compound & space group & functional & remark & result \\
\hline
Sc5Mn3Cr3Bi5 & Pmm2 & ML-r2SCAN meta-GGA & - & formation energy from the elements -0.33 eV per atom \\
a-Co85Ni11H4 & - & ML-r2SCAN meta-GGA & a learned potential made the glass & mass density 8.77 g cm⁻³ \\
GaAsSb (Sb fraction 0.9375)–In0.5625Al0.4375As0.4375Sb0.5625 heterointerface on a (001) GaSb substrate & - & ML-HSE06 + SOC & this method failed a lab check & hole barrier from GaAs0.0625Sb0.9375 into In0.5625Al0.4375As0.4375Sb0.5625 0.36 eV \\
LiCaB9 & P4/mmm, #123 & ML-r2SCAN meta-GGA & - & modulus of rigidity (G) 86 GPa \\